Estimates, from a fitted model

Columns: ML-estimated formation enthalpy [eV/atom]; ML-estimated incompressibility [gigapascals]; ML-estimated Young modulus [gigapascals]
cubic O13Sm [Fm-3c, cubic] | -0.48, 20.5, 29.4
CuF4In [P21/c] | -2.27, 65, 62
Mn3Pd | -0.21, 95, 152
CuO2Se | -0.68, 43.7, 49.1
Al2Ni | -0.47, 122, 145
Nb2Bi2Cl2OF20 | -2.16, 16.4, 23.0
Tl4Si5S12 | -0.76, 19.2, 26.8
Ga25ZnO39 | -2.25, 192, 217